# Predictions of a model fitted to DFT (not simulated directly)

## trigonal calcium magnesium nitride (0001)/β-In₂S₃(001) stack
ML-r2SCAN+rVV10 with HSE06 band edges results
valence band offset (CaMg₂N₂ relative to In₂S₃): 1.2 eV

## 4H silicon carbide (112̄0)/cubic indium antimonide (111)A stack
ML-r2SCAN+rVV10 with HSE06 band edges results
valence band offset (SiC relative to InSb): -1.4 eV

## rhombohedral RbLaSe₂(101̄1)/pyrite-type ruthenium ditelluride (100) stack
ML-r2SCAN+rVV10 with HSE06 band edges results
valence band offset (RbLaSe₂ relative to RuTe₂): -0.5 eV

## P-3m1 MgCl2(0001) on Pnma Sb2Se3(100)
ML-r2SCAN+rVV10 with HSE06 band edges results
valence band offset (MgCl₂ relative to Sb₂Se₃): -3.6 eV

## P63/mmc Zr2N2S(0001) on R-3m RbLuS2(0001)
ML-r2SCAN+rVV10 with HSE06 band edges results
valence band offset (Zr₂N₂S relative to RbLuS₂): -1.3 eV

## orthorhombic LaAsTe(100)/orthorhombic K₂PtS₂(011) stack
ML-r2SCAN+rVV10 with HSE06 band edges results
valence band offset (LaAsTe relative to K₂PtS₂): 1.4 eV

## cubic MgRh₂O₄(100)/β-K₂SO₄(100) stack
ML-r2SCAN+rVV10 with HSE06 band edges results
valence band offset (MgRh₂O₄ relative to K₂SO₄): 2.1 eV

## cubic calcium sulfide (100)/cubic boron arsenide (111)B stack
ML-r2SCAN+rVV10 with HSE06 band edges results
valence band offset (CaS relative to BAs): -2.2 eV

## rhombohedral GST124(0001)/tetragonal Ba₂HfS₄(001) stack, fit 2
ML-r2SCAN+rVV10 with HSE06 band edges results
valence band offset (GeSb₂Te₄ relative to Ba₂HfS₄): 0.7 eV

## cubic lanthanum oxide (110)/cubic HfPdSn(110) stack
ML-r2SCAN+rVV10 with HSE06 band edges results
valence band offset (La₂O₃ relative to HfPdSn): -3.5 eV

## cubic potassium tantalate (100)/cubic cadmium selenide (100) stack
ML-r2SCAN+rVV10 with HSE06 band edges results
valence band offset (KTaO₃ relative to CdSe): -1.9 eV

## cubic copper(I) iodide (100)/hexagonal silver cobalt oxide (101̄0) stack
ML-r2SCAN+rVV10 with HSE06 band edges results
valence band offset (CuI relative to AgCoO₂): 1.3 eV

## trigonal CaCd₂P₂(0001)/orthorhombic La₃TaO₇(110) stack
ML-r2SCAN+rVV10 with HSE06 band edges results
valence band offset (CaCd₂P₂ relative to La₃TaO₇): 2.3 eV

## tetragonal strontium tungstate (112)/hexagonal sodium arsenide (0001) stack
ML-r2SCAN+rVV10 with HSE06 band edges results
valence band offset (SrWO₄ relative to Na₃As): -4.7 eV

## β-Ba₂TiO₄(001)/tetragonal hafnium oxide (001) stack
ML-r2SCAN+rVV10 with HSE06 band edges results
valence band offset (Ba₂TiO₄ relative to HfO₂): 1.5 eV

## Fd-3m Si(100) on F-43m GaAs(110)
ML-r2SCAN+rVV10 with HSE06 band edges results
valence band offset (Si relative to GaAs): 0.0 eV

## rock-salt lithium fluoride (100)/tetragonal K₂HgO₂(001) stack
ML-r2SCAN+rVV10 with HSE06 band edges results
valence band offset (LiF relative to K₂HgO₂): -4.5 eV

## Pm-3m BaSnO3(100) on Pnna BiTaO4(010)
ML-r2SCAN+rVV10 with HSE06 band edges results
valence band offset (BaSnO₃ relative to BiTaO₄): 0.1 eV

## tetragonal lutetium orthovanadate (100)/monoclinic arsenic triselenide (010) stack
ML-r2SCAN+rVV10 with HSE06 band edges results
valence band offset (LuVO₄ relative to As₂Se₃): -2.8 eV

## monoclinic alumina(100)/tin selenide (100) [Pnma] stack
ML-r2SCAN+rVV10 with HSE06 band edges results
valence band offset (Al₂O₃ relative to SnSe): -3.2 eV

## monoclinic strontium pyroborate (001)/cubic barium stannate (110) stack
ML-r2SCAN+rVV10 with HSE06 band edges results
valence band offset (Sr₂B₂O₅ relative to BaSnO₃): 0.2 eV

## I-42d CaGeN2(001) on P63/mmc MoTe2(0001), fit 2
ML-r2SCAN+rVV10 with HSE06 band edges results
valence band offset (CaGeN₂ relative to MoTe₂): -0.4 eV

## scheelite calcium tungstate (101)/cubic carbon(111) stack
ML-r2SCAN+rVV10 with HSE06 band edges results
valence band offset (CaWO₄ relative to C): -1.4 eV

## cubic lithium sulfide (111)/tetragonal scandium phosphate (100) stack
ML-r2SCAN+rVV10 with HSE06 band edges results
valence band offset (Li₂S relative to ScPO₄): 3.0 eV

## rhombohedral Ba₂NF(101̄4)/pyroxene-type BiGaO₃(001) stack
ML-r2SCAN+rVV10 with HSE06 band edges results
valence band offset (Ba₂NF relative to BiGaO₃): 1.7 eV

## orthorhombic BaAu₂P₄(001)/tetragonal copper gallium diselenide (110) stack
ML-r2SCAN+rVV10 with HSE06 band edges results
valence band offset (BaAu₂P₄ relative to CuGaSe₂): 0.2 eV

## cubic lanthanum nitride (100)/cubic potassium manganese fluoride (100) stack
ML-r2SCAN+rVV10 with HSE06 band edges results
valence band offset (LaN relative to KMnF₃): 1.8 eV

## Pm-3m K3AuO(110) on Pm-3m BaSnO3(100), fit 3
ML-r2SCAN+rVV10 with HSE06 band edges results
valence band offset (K₃AuO relative to BaSnO₃): 1.5 eV

## orthorhombic calcium zirconate (010)/rhombohedral copper gallium oxide (011̄2) stack
ML-r2SCAN+rVV10 with HSE06 band edges results
valence band offset (CaZrO₃ relative to CuGaO₂): -2.2 eV

## hexagonal cadmium selenide (112̄0)/cubic scandium oxide (110) stack
ML-r2SCAN+rVV10 with HSE06 band edges results
valence band offset (CdSe relative to Sc₂O₃): 1.5 eV

## cubic strontium manganite (100)/triclinic HZO(001) [baddeleyite (001)] stack, fit 2
ML-r2SCAN+rVV10 with HSE06 band edges results
valence band offset (SrMnO₃ relative to HfZrO₄): 0.6 eV

## cubic boron arsenide (111)B/anti-Ruddlesden-Popper Ca₄P₂O(001) stack
ML-r2SCAN+rVV10 with HSE06 band edges results
valence band offset (BAs relative to Ca₄P₂O): 1.2 eV